Estimated by a model fitted to DFT

estimated r2SCAN+rVV10 predicts that a film of hexagonal TiB$_{2}$(0001) on cubic TaIr$_{3}$(111) has a work of separation (WoS) of 6.06 J/m2.